# Estimates from a network trained on simulations for materials that may not exist

With ML-r2SCAN with HSE06's shift, we obtain for a-Ge₀.₅₁Se₀.₃₆Sb₀.₁₃ (remark: a learned potential made the glass; this method failed a lab check) a predicted Tauc bandgap Eg of 0.51 eV.
With ML-DFT-HSE06, we obtain for a-As₀.₃₈Ge₀.₂₆S₀.₁₈Se₀.₁₈ (remark: a learned potential made the glass) a predicted energy gap excluding band tails of 1.88 eV.
With ML-r2SCAN+rVV10, we obtain for Ca(001) on ZrC(001) (rock salt structure) (remark: this method failed a lab check) a reversible work per unit area to separate the interface into two free surfaces of 1.33 J/m².
Calculations on La replacing Sr in strontium fluoride (Fdd2) with ML-r2SCAN with HSE06 band edges (remark: further charges may be stable) yield a (+/0) defect level above the top of the valence band of 8.17 eV.
Calculations on NaMg2Zr5N4 (P-3m1) with ML-DFT-r2SCAN yield a modulus of rigidity (G) of 53 GPa.
With ML-DFT-r2SCAN, we obtain for Mn in Ni at 550 K a grain-boundary segregation free energy ΔG_seg of -0.21 eV.
With ML-DD-RSH-CAM, we obtain for the La self-interstitial in lanthanum scandate (Pnma) (remark: further charges may be stable) a (0/-) defect level above the top of the valence band of 6.05 eV.
With ML-DFT-r2SCAN, we obtain for RaHfO₃ (I4/mcm) (remark: without LO-TO splitting) a highest Γ-point phonon frequency of 720 cm-1.
With ML-DFT-r2SCAN, we obtain for Cr₃Ni₂Rh₃ (Immm) a predicted E_gap of 0.00 eV.
Calculations on GaN covered by a-Y₀.₉Zn₀.₁O₁.₄₅ with ML-r2SCAN with hybrid band edges (remark: a learned potential made the glass; this method failed a lab check) yield a CBO (Y₀.₉Zn₀.₁O₁.₄₅ relative to GaN) of 1.19 eV.
Calculations on zinc silicon phosphide (P-4m2) with ML-DFT-r2SCAN yield a static relative permittivity of 11.3.
With ML-r2SCAN+rVV10, we obtain for a-Te₀.₅₅Ge₀.₃₂S₀.₁₃ (remark: a learned potential made the glass) a Young's modulus E of 21.5 GPa.
Calculations on the monolayer SnS/Bi(0001) interface with ML-r2SCAN+rVV10 with HSE06 band edges (remark: this method failed a lab check) yield a φBn of 1.00 eV.
With ML-DFT-r2SCAN, we obtain for CuScSnTeSe₂(001) (Cmcm) a surface energy γ of 0.28 J/m².
With ML-DFT-r2SCAN, we obtain for crystalline Nb3AgC4 on amorphous ZrO2 (remark: a learned potential made the glass; this method failed a lab check) an effective workfunction Φ_eff of 4.11 eV.
Calculations on the (10-3) surface of BaSr2Au2 (P21/m) with ML-DFT-r2SCAN yield a work function Φ of 2.55 eV.
With ML-DFT-r2SCAN, we obtain for SrPtZnGe2 (I-4m2) a modulus of rigidity (G) of 40.3 GPa.
With ML-DFT-r2SCAN, we obtain for the Cu₂As/ZnTe(001) interface an interfacial energy of 0.51 J/m².
Calculations on KSnIO₆(0001) (P6₃22) (from the bulk band edges) with ML-DFT-r2SCAN yield an IP of 5.62 eV.
With ML-DFT-r2SCAN, we obtain for Li₂CuS₂(20-1) (C2/m) (from the bulk band edges) an IP of 4.42 eV.
With ML-r2SCAN with HSE06 band edges, we obtain for an Ag-on-P antisite in GaAg₃GeP₈ (P2₁/m) (defect formation energy minimized over growth conditions) (remark: further charges may be stable) a defect formation enthalpy with the Fermi energy at midgap of 1.66 eV.
Calculations on LaBi₂O₄Cl (P4/mmm) with ML-DFT-r2SCAN yield a static relative permittivity of 33.2.
With an ML model of the study of a defect (r2SCAN, against HSE06's band edges), we obtain for H in an interstitial position in LuTa₃O₉ (P2₁/m) (remark: further charges may be stable) a defect formation energy for a midgap Fermi level, minimized over the allowed atomic chemical potentials of -0.22 eV.
With ML-DFT-r2SCAN, we obtain for Bi₂ZnTe₄ (Fd-3m) a ΔEf of -0.27 eV per atom.